These calculated values have been blurred a little, so none is exact

compound & case & theory & remark & transition level above valence band (+7/+5) [eV] \\
\hline
α-Al$_{2}$O$_{3}$ & defect pair of H in an interstitial position and C on the O site ($\mathrm{H_{i}}$–$\mathrm{C_{O}}$) & approximate HSE06 & C_O–H_i(+7) may not be converged; C_O–H_i(+5) may not be converged; the host may rearrange around C_O–H_i(+5) & 0.71 \\